Neural-network predictions (not simulated directly)

When the GaP–In0.6875Al0.3125As0.4375P0.5625 heterointerface, strained to GaAs (001) is calculated with ML-HSE06 + spin-orbit coupling (remark: this method failed a lab check), the conduction band step from GaP to In0.6875Al0.3125As0.4375P0.5625 is 0.1 eV. We ran ML-HSE06 hybrid DFT on CaSn2O3 (Pnma, orthorhombic) and found that its ion-clamped dielectric constant is 5.3. When MgWO4 (010) (P2/c)/SrTiN2 (001) (P4/nmm) is calculated with ML-r2SCAN+rVV10 with HSE06 band edges, the valence band step from SrTiN2 to MgWO4 is -3.4 eV. We ran ML-r2SCAN+rVV10 on Os (0001) on a LiF (110) substrate (remark: this method failed a lab check) and found that its interface separation energy is 0.6 J m-2. When Ca2Mg2P3 (C2/m) is calculated with ML-r2SCAN+rVV10, the effective mass of a hole (m*h) is 0.6 m_0. When FrLu2F7 (Cmmm, orthorhombic) is calculated with ML-r2SCAN meta-GGA, the ΔHf is -3.9 eV/atom. We ran ML-r2SCAN meta-GGA on crystalline LuC on amorphous ZrO2 (remark: a learned potential made the glass; this method failed a lab check) and found that its EWF is 3.6 eV. We ran ML-r2SCAN meta-GGA on amorphous Mg oxynitride with 19% N (remark: a learned potential made the glass) and found that its static dielectric constant ε0 is 11. When a-(In0.48B0.45Lu0.07)2O3 is calculated with ML-r2SCAN+rVV10 (remark: a learned potential made the glass), the Young's modulus E is 88 GPa. We ran ML-r2SCAN+D3 on a-Se-Te-Sb-Ga (32 at.% Te, 10 at.% Sb and 7 at.% Ga, balance Se) (remark: a learned potential made the glass) and found that its predicted band gap excluding tail states is 1.1 eV. We ran ML-r2SCAN meta-GGA on a C16H16O5S(10-1) slab (P-1, triclinic) and found that its ionization energy is 5.4 eV. When amorphous yttrium aluminum silicon oxide (Y0.6Al0.35Si0.05O1.525) is calculated with an ML model of a learned potential, the density is 4.3 g/cm3. When amorphous SiO2/HfO2 with an oxide layer of 75% Ba and 25% Sc is calculated with ML-r2SCAN meta-GGA (remark: a learned potential made the glass; this method failed a lab check; the HfO2 is largely crystalline), the Vth shift is -1.13 V. We ran ML-RPBE on a Ni3Sb2(010) slab (Ibam, orthorhombic) and found that its RPBE-calculated hydrogen adsorption energy ΔE_H* is -0.2 eV. We ran ML-r2SCAN meta-GGA on a-Si29.2B6.4O57.3N7.1 (remark: a learned potential made the glass) and found that its static dielectric constant ε0 is 4.0. When Ca4ZnO5 (Cmc2_1, orthorhombic) is calculated with ML-HSE06 hybrid DFT, the ΔHf is -2.6 eV/atom.